Estimated by a model fitted to DFT

We ran surrogate r2SCAN+rVV10 on I-42d CuInSe2(101) on Cccm SrGa2Te4(110) and found that its work per unit area to separate the interface into two free surfaces is 0.5 J m⁻².

We ran surrogate r2SCAN+rVV10 on F-43m AlAs(110) on Immm Sr2PdO3(001) and found that its work per unit area to separate the interface into two free surfaces is 0.92 J m⁻².

When Y<sub>2</sub>C(0001)/Pd<sub>2</sub>B(010) is calculated with surrogate r2SCAN+rVV10, the work per unit area to separate the interface into two free surfaces is 3.09 J m⁻².

When SnS<sub>2</sub>(0001)/ZnAs<sub>2</sub>(010) is calculated with surrogate r2SCAN+rVV10, the work per unit area to separate the interface into two free surfaces is 0.16 J m⁻².

When NiSb<sub>2</sub>(110)/AlInP<sub>2</sub>(100) [zincblende (110)] is calculated with surrogate r2SCAN+rVV10 (remark: this method failed a lab check: work of separation), the work per unit area to separate the interface into two free surfaces is 1.25 J m⁻².

When Mg(10-11)/PaAs<sub>2</sub>(001) is calculated with surrogate r2SCAN+rVV10, the work per unit area to separate the interface into two free surfaces is 1.39 J m⁻².

We ran surrogate r2SCAN+rVV10 on P-1 Ca2V2O7(100) on Fm-3m BaTe(100) and found that its work per unit area to separate the interface into two free surfaces is 0.99 J m⁻².

We ran surrogate r2SCAN+rVV10 on Bi<sub>4</sub>Se<sub>3</sub>(0001)/MoN(10-11) and found that its work per unit area to separate the interface into two free surfaces is 1.54 J m⁻².

When V<sub>3</sub>Sn(100)/VH<sub>2</sub>(110) is calculated with surrogate r2SCAN+rVV10, the work per unit area to separate the interface into two free surfaces is 3.4 J m⁻².

We ran surrogate r2SCAN+rVV10 on Li(110)/Ba<sub>3</sub>MgNb<sub>2</sub>O<sub>9</sub>(11-20) (remark: this method failed a lab check: work of separation) and found that its work per unit area to separate the interface into two free surfaces is 1.36 J m⁻².

When TaN(10-10) [P-62m]/Hf<sub>3</sub>Si<sub>2</sub>(100) is calculated with surrogate r2SCAN+rVV10, the work per unit area to separate the interface into two free surfaces is 4.03 J m⁻².

We ran surrogate r2SCAN+rVV10 on Cmcm YSi(111) on Pm-3m SmRh(100) and found that its work per unit area to separate the interface into two free surfaces is 3.44 J m⁻².